# Predictions of a model fitted to DFT for possibly hypothetical materials

* TiSi2(001) (Fddd)/InS(010) Schottky contact: ML-r2SCAN+rVV10 with HSE06 band edges (remark: this method failed a lab check) φ_Bn 0.7 eV
* amorphous Pb51Nb22Hf15Bi12 oxide: ML-r2SCAN+rVV10 (remark: a learned potential made the glass) Young's modulus of elasticity 44 GPa
* amorphous Ta0.53Hf0.34Zr0.13O2.265: ML-r2SCAN+rVV10 (remark: a learned potential made the glass) Young's modulus of elasticity 114 GPa
* LiGaGeTe4 (I-4): ML-r2SCAN+rVV10 incompressibility 26 GPa
* (111) Pd2Rh7Ca3 surface (Im-3, #204): ML-DFT (r2SCAN) WF 3.4 eV
* V2Nb2N5 (P-6m2, #187): ML-DFT (r2SCAN) estimated band gap E_g 0.0 eV
* Ba0.5Ca0.5ZrO3/KNbO3 on BaZr0.5Ti0.5O3(001): an ML model of a dielectric-dependent hybrid with spin–orbit coupling (remark: this method failed a lab check) valence band step from KNbO3 to Ba0.5Ca0.5ZrO3 -0.7 eV
* Y2Hf4Ge3Sb2As (Cmcm): ML-DFT (r2SCAN) rigidity modulus 63 GPa
* CoRbO2 (Pna21, #33), Co vacancy diffusion, ion charge: 3, path: the easiest: ML-HSE06 on a learned potential's paths E_m 1.1 eV
* YFeNb2O8 (I-4m2, #119): ML-DFT (r2SCAN) m_h 3.0 m_0
* Al0.1875Ga0.8125N/ZnO heterojunction, pseudomorphic on AlN(0001): ML-HSE06 with spin–orbit coupling (remark: this method failed a lab check) valence band step from ZnO to Al0.1875Ga0.8125N -0.3 eV
* ZnWO4 (P2/c), interstitial H: ML-r2SCAN with HSE06 band edges (remark: further charges may be stable) trap level E_t − E_v (+/0) 3.9 eV
* TcNiBi2O6 (C2/c, #15): ML-r2SCAN+U rigidity modulus 61 GPa
* In3Sn (Pm-3n), neutral Sn vacancy, Sn-rich: ML-DFT (r2SCAN) formation enthalpy 0.4 eV
* CuY2S4 (C2/m), at 300 K: ML-DFT (r2SCAN) k_L (no isotope scattering) 1.8 W/mK
* InSe(0001) (P63/mmc)/Rb2TeCl6(111) heterostructure: ML-r2SCAN+rVV10 with HSE06 band edges valence band step from Rb2TeCl6 to InSe 1.0 eV
* amorphous As28Sb26Ge10Se29Te7: ML-r2SCAN+D3 (remark: a learned potential made the glass) ΔE_f 0.0 eV atom⁻¹
* (111) Zn20Co2U surface (Fd-3m, #227): ML-DFT (r2SCAN) WF 4.2 eV
* KLi7Fe2O10 (Cm): ML-DFT (r2SCAN) m_h 9 m_0
* Zr2Cd3In3 (Pmmm): ML-DFT (r2SCAN) estimated band gap E_g 0.0 eV
* B10H8N2O (P-1, #2): ML-r2SCAN+rVV10 effective mass of electrons 6 m_0
* (100) arsenic telluride surface (Cmc21, #36), from the bulk band edges: ML-hybrid DFT (HSE06) ionization potential 5.1 eV
* Rb2SiBr2F4 (I4/mmm, #139): ML-r2SCAN+rVV10 effective mass of electrons 0.5 m_0
* U(ClO4)F (P21/c): ML-DFT (r2SCAN) rigidity modulus 18 GPa
* LiGa(110)/BeO2H2(101) Schottky contact: ML-r2SCAN+rVV10 with HSE06 band edges (remark: this method failed a lab check) φ_Bn 2.2 eV
* Fm-3m Ir(111) on Pm-3m K3OI(100): ML-r2SCAN+rVV10 with HSE06 band edges (remark: this method failed a lab check) φ_Bn 0.7 eV
* WSO6 (C2/c, #15): ML-G0W0 with spin-orbit coupling estimated band gap E_g 4.5 eV
* Sb(0001) on TiO2(101) (rutile structure): ML-r2SCAN+rVV10 (remark: this method failed a lab check) work of separation (WoS) 0.3 J m⁻²
* Ga6Al6Mg (Immm, #71): ML-DFT (r2SCAN) mean linear CTE at 300 K 21 ppm/K
* YLiNa2Br6 (R3, #146): ML-r2SCAN+rVV10 E_f -1.9 eV atom⁻¹
* In2Se5 (Amm2, #38): ML-r2SCAN+rVV10 incompressibility 22 GPa
* MnP-structured PdSi(011) covered by Pd(111): ML-r2SCAN+rVV10 (remark: this method failed a lab check) work of separation (WoS) 3.8 J m⁻²